Rough figures, taken from calculations and perturbed at random

| compound | symmetry | system | functional | remark | result |
|---|---|---|---|---|---|
| 4H-SiC | P63mc | Mg at a site normally held by Si and F substituting for C side by side | approximate HSE06 | at or just beyond a band edge in HSE06 | transition level below conduction band (+2/+1) 3.66 eV |
| bixbyite Sc2O3 | - | Al_Sc substitutional defect paired with Al at a site normally held by Sc at nearest-neighbour distance | approximate HSE06 | - | +1/0 thermodynamic level below the CBM 5.31 eV |
| cubic In2O3 | - | vacancy on the indium site beside zinc on the indium site | approximate HSE06 | Zn_In–v_In(-4) may not be converged | E_C − ε(-1/-4) 0.17 eV |
| monoclinic ZrO2 | P21/c | germanium on the zirconium site paired with a missing oxygen atom | approximate HSE06 | - | energy of the 0/-1 transition below the conduction band bottom 1.34 eV |
| cubic Y2O3 | Ia-3 | nearest-neighbour configuration of a single Ca atom replacing Y and Ge substituting for Y | approximate HSE06 | - | CBM-referenced depth of ε(+2/+1) 4.71 eV |
| hexagonal La2O3 | - | Sr substituting for La paired with substitutional Zr on the La sublattice | approximate HSE06 | the host may rearrange around Sr_La–Zr_La(+1) | +1/0 level below the conduction band minimum 4.93 eV |